Neural-network predictions for materials that may not exist (not simulated directly):

ML-r2SCAN+rVV10 gives the Co(0001) [P63/mmc]/ZrRu(111) [Pm-3m] interface, coincidence cell 3 (remark: this method failed a lab check) an ideal work of separation of 4.02 J/m².
ML-r2SCAN+rVV10 gives the TiSi2(021) [Cmcm]/NaCl(100) [Fm-3m] interface, coincidence cell 2 (remark: this method failed a lab check) an ideal work of separation of 0.22 J/m².
ML-r2SCAN+rVV10 gives Pm-3n Nb3Au(100) on R-3m RbLaO2(0001) (remark: this method failed a lab check) an ideal work of separation of 0.38 J/m².
ML-r2SCAN+rVV10 gives the LuIr2(110) [Fd-3m]/GaAs(110) [F-43m] interface (remark: this method failed a lab check) an ideal work of separation of 2.63 J/m².
ML-r2SCAN+rVV10 gives the GaSb(111)B [F-43m]/CuInTe2(001) [I-42d] interface (remark: this method failed a lab check) an ideal work of separation of 1.52 J/m².
ML-r2SCAN+rVV10 gives the RhTe(10-11) [P63/mmc]/SiO2(01-11) [P3221] interface (remark: this method failed a lab check) an ideal work of separation of 0.78 J/m².
ML-r2SCAN+rVV10 gives Fm-3m PtSn2(110) on I-42d MgSiAs2(100), fit 2 (remark: this method failed a lab check) an ideal work of separation of 1.08 J/m².
ML-r2SCAN+rVV10 gives the Pt(111) [Fm-3m]/SrGd2O4(001) [Pnma] interface (remark: this method failed a lab check) an ideal work of separation of 1.54 J/m².
ML-r2SCAN+rVV10 gives Ia-3 In2O3(100) on Imma Zn2SnO4(001) [spinel (100)] (remark: this method failed a lab check) an ideal work of separation of 1.91 J/m².
ML-r2SCAN+rVV10 gives P21/m Ir4Si5(001) on P63mc CdSe(10-10) (remark: this method failed a lab check) an ideal work of separation of 1.18 J/m².
ML-r2SCAN+rVV10 predicts that the YPt2(110) [Fd-3m]/ZnSnF6(01-12) [R-3] interface (remark: this method failed a lab check) has an ideal work of separation of 2.66 J/m².
ML-r2SCAN+rVV10 gives P4/mmm CoPt(001) on P3121 AlAsO4(10-12), fit 2 (remark: this method failed a lab check) an ideal work of separation of 2.37 J/m².